Neural-network predictions for real and hypothetical materials

[ML-r²SCAN] Pb4SeIr3S14 (R-3m): formation energy = -0.4 eV/atom
[ML-r²SCAN] Hf2LaKSe2O12 (Pc): formation energy = -2.3 eV/atom
[ML-HSEsol] Tl3As2Br9 (P-3m1): formation energy = -0.6 eV/atom
[ML-r²SCAN] Zn2Au8Ag (C2/m): formation energy = -0.1 eV/atom
[ML-r²SCAN] BiScCa (I4/mmm): formation energy = -0.8 eV/atom
[ML-r²SCAN] SnNi9Cu7Sc (P4/nmm): formation energy = -0.1 eV/atom
[ML-r²SCAN] Pt2PdBa6 (Pnnm): formation energy = -0.6 eV/atom
[ML-r2SCAN+rVV10] In7AlAs8 (P43212): formation energy = -0.3 eV/atom
[ML-r²SCAN] Sc5MgAs6 (C2/m): formation energy = -1.4 eV/atom
[ML-r²SCAN] RhPtBe2 (P3): formation energy = -0.7 eV/atom
[ML-r2SCAN+rVV10] SnW2Se3S3 (Cmc21): formation energy = -0.6 eV/atom
[ML-r2SCAN+rVV10] CuFe4BeMnTa5P6 (P21): formation energy = -0.6 eV/atom
[ML-r2SCAN+rVV10] C14H40S6O16 (Pmn21): formation energy = -0.5 eV/atom
[ML-r²SCAN] AlY3 (Cmcm): formation energy = -0.2 eV/atom
[ML-r²SCAN] Cu4Co6Cr9V6 (I-4m2): formation energy = 0.0 eV/atom
[ML-r2SCAN+rVV10] TiNb4Ga2Te9 (P1): formation energy = -0.6 eV/atom